Learned estimates of DFT results for known or invented materials (not first-principles results).

ML-r²SCAN+U run on Ba2CoTiO6 (barium cobalt titanium oxide) (C2/m) finished: lattice vibrational free energy at 100 K = 55 meV atom⁻¹
ML-r2SCAN meta-GGA run on Ta5Ga4 (I4/mmm) finished: product of electrical resistivity ρ and carrier mean free path λ = 24 ×10⁻¹⁶ Ω m²